Properties predicted by machine learning for possibly hypothetical materials.

Calculations on HfNiPtZn (I-4m2) with ML-DFT (r2SCAN) yield a predicted electronic band gap of 0.0 eV.